Properties predicted by machine learning for real and hypothetical materials (not first-principles results):

ML-r2SCAN gives TiTaCu2 (No. 123) a reflectivity for light of wavelength 633 nm of 54.1 %.
ML-r2SCAN predicts that Sr2Pd4AgSb3 (No. 115) has a transverse elastic wave velocity vt of 1.54 km/s.